Values estimated by a neural network for possibly hypothetical materials (not calculations).

crystal & functional & valence offset (film less substrate) [eV] \\
\hline
film of cubic PbSe(100) on kesterite-type Cu$_2$ZnSnS$_4$(100), lattice match 2 & ML-r²SCAN+rVV10 with HSE06 band edges & 1.15 \\
F-43m ZnTe(111)A on P-3m1 CaMg2As2(0001), fit 3 & ML-r²SCAN+rVV10 with HSE06 band edges & -0.16 \\
film of rhombohedral AgInO$_2$(01$\bar{1}$2) on rhombohedral Ga$_2$O$_3$(10$\bar{1}$1), lattice match 3 & ML-r²SCAN+rVV10 with HSE06 band edges & 1.85 \\
film of trigonal ZrS$_2$(0001) on cubic SnTe(110) & ML-r²SCAN+rVV10 with HSE06 band edges & -1.65 \\